| compound | symmetry | system | method | remark | result |
|---|---|---|---|---|---|
| CuAu (101)/Al-terminated LiAlO2 (101) | - | - | ML-r2SCAN+rVV10 | this method failed a lab check | work of separation 1.16 J/m² |
| Pt2HgCd | P4/mmm | (110) surface | ML-r2SCAN | - | work function 4.55 eV |
| BaTeSe2 | P-421m | - | ML-r2SCAN+rVV10 | - | hole mass 1.33 m_e |
| tetragonal Zn2TeO | I-42d | Te antisite on the Zn site, under the most favorable growth conditions for the defect | ML-r2SCAN+rVV10 with HSE06 band edges | further charges may be stable | formation energy with Fermi level in mid gap 2.50 eV |
| Mo53Ti16Si31 amorphous alloy (at.%, density 2.949 g/cm³) | - | - | ML-r2SCAN+rVV10 | a learned potential made the glass | Young's modulus 255 GPa |
| triclinic CoTcO4Br | P-1 | - | ML-r2SCAN+U+rVV10 | - | energy of formation -1.26 eV per atom |
| NdZnSbO | P4/nmm | (102) surface | ML-r2SCAN+rVV10 | 4f levels left out | ionization potential 3.61 eV |
| orthorhombic stannous selenide | Pnma | (Se_Sn + Sn_Se) defect complex, charge: 0 | ML-r2SCAN+rVV10 | - | energy to exchange two nearby atoms 3.18 eV |
| hexagonal Tl2ZrSi3O9 | P63/m | Sb on the Si site | ML-r2SCAN with HSE06 band edges | further charges may be stable | transition level above valence band (+1/0) 2.67 eV |
| triclinic C11H21O2P | P-1 | - | ML-r2SCAN+rVV10 | - | hole mass 12.8 m_e |
| monoclinic C3H4Cl2Bi4O4 | Cc | - | ML-r2SCAN+rVV10 | - | hole mass 1.76 m_e |
| monoclinic Cu2Ga2SeS3 | C2 | F on the Se site, under the most favorable growth conditions for the defect | ML-r2SCAN with HSE06 band edges | further charges may be stable | formation energy with Fermi level in mid gap 1.53 eV |
| a-In14As48Se38 (at.%) | - | - | ML-r2SCAN+rVV10 | a learned potential made the glass | Young's modulus 25.3 GPa |
| rhombohedral Bi2Te2S (0001) on cubic SrO (100) | - | - | ML-r2SCAN+rVV10 with HSE06 band edges | - | valence offset (film less substrate) 0.04 eV |
| Bi(0001) on AlN(10−10) (wurtzite structure) | - | - | ML-r2SCAN+rVV10 | this method failed a lab check | work of separation 0.59 J/m² |
| hexagonal BaSr3In2Cl8F2 | P63mc | - | ML-HSE06 | - | estimated band gap 4.33 eV |
| cubic intermetallic Mg2Re6Sn5 | Pm-3 | - | ML-r2SCAN | - | shear modulus 59 GPa |
| tetragonal magnesium yttrium selenide (MgY4Se5) | I4/m | - | ML-HSE06 | - | estimated band gap 0.00 eV |
| hexagonal aluminium | P63/mmc | dilute limit of Ga doping | ML-r2SCAN | - | heat of solution from its element 0.36 eV |
| rhombohedral strontium tin sulfide (SrSnS3) | R-3 | - | ML-r2SCAN | - | static permittivity 13.3 |
| rhombohedral rubidium neodymium telluride (RbNdTe2) | R-3m | - | ML-HSE06 | 4f levels left out | estimated band gap 1.92 eV |
| Ni with O in solid solution (550 K) | - | - | ML-r2SCAN | - | free energy of segregation to grain boundaries -1.32 eV |
| tetragonal rubidium zinc bromide (Rb3ZnBr5) | I4/mcm | (100) face | ML-r2SCAN+rVV10 | - | ionization potential 5.88 eV |
| MoMnTeO6 (2L) | - | - | ML-r2SCAN+rVV10 | this method failed a lab check | work of separation 0.541 J/m² |
| orthorhombic IrSi (011)/hexagonal WS2 (0001) interface | - | - | ML-r2SCAN+rVV10 with HSE06 band edges | this method failed a lab check | electron barrier 0.65 eV |
| ZrZn/Ge (111) metal-semiconductor junction | - | - | ML-r2SCAN with HSE06 band edges | this method failed a lab check | electron barrier 0.48 eV |
| FeB4 on InGaAs2(001) | - | - | ML-r2SCAN with HSE06 band edges | this method failed a lab check | electron barrier -0.09 eV |
| crystalline V3Sn/Al2O3, with 2 O/nm² at the interface | - | - | ML-r2SCAN | a learned potential made the glass; this method failed a lab check | effective work function 3.96 eV |
| rhombohedral scandium zirconium lead carbide (ScZr6Pb2C6) | R-3m | - | ML-r2SCAN | - | bulk modulus 137 GPa |
| monoclinic Cu2MgGeO4 | C2/m | (021) face | ML-r2SCAN | - | ionization potential 4.75 eV |
| cubic SrHg (110)/rhombohedral NaHF2 (01-12) interface | - | - | ML-r2SCAN+rVV10 with HSE06 band edges | this method failed a lab check | electron barrier 1.22 eV |
| Zn3Mn/Al2O3, with 2 O/nm² at the interface | - | - | ML-r2SCAN | a learned potential made the glass | unrelaxed work of separation 1.55 J/m² |